Output of a DFT surrogate for possibly hypothetical materials (not first-principles results).

Compound  Symmetry  Method  Pugh ratio (K/G)
Mn2Ga4Si5O18  Cccm  ML-r2SCAN+U  2.6
LaMg9Rh3  C2/m  ML-r2SCAN meta-GGA  2.4
tetragonal InRe₃N₆  I4₁/amd  ML-r2SCAN meta-GGA  2.0
LiFe(SbO4)(OH)  P-1  ML-r2SCAN+U  1.7